Machine-learning estimates, not calculations

- InSb (111)A (F-43m)/PtS2 (0001) (P-3m1): ML-estimated r²SCAN+rVV10 work of separation 0.4 J/m²
- Zr (0001) (P6_3/mmc)/VIr3 (111) (Pm-3m): ML-estimated r²SCAN+rVV10 work of separation 5.4 J/m²
- CdSe (111)A (F-43m)/Ca2PI (0001) (R-3m): ML-estimated r²SCAN+rVV10 work of separation 0.7 J/m²
- PtSn2 (110) (Fm-3m)/YH2 (110) (Fm-3m): ML-estimated r²SCAN+rVV10 work of separation 1.6 J/m²
- MgSc2S4 (110) (Fd-3m)/KCl (110) (Fm-3m): ML-estimated r²SCAN+rVV10 work of separation 0.6 J/m²
- P42/mnm RuO2(100) on P4/nmm BiOI(001): ML-estimated r²SCAN+rVV10 (remark: this method failed a lab check: work of separation) work of separation 0.2 J/m²
- LaGa2 (0001) (P6/mmm)/BaCu2O2 (100) (I4_1/amd): ML-estimated r²SCAN+rVV10 (remark: this method failed a lab check: work of separation) work of separation 1.6 J/m²
- film of Ni (001) on fluorite-structured ThO2 (111): ML-estimated r²SCAN+rVV10 (remark: this method failed a lab check: a work of adhesion's change between two substrates) work of separation 1.6 J/m²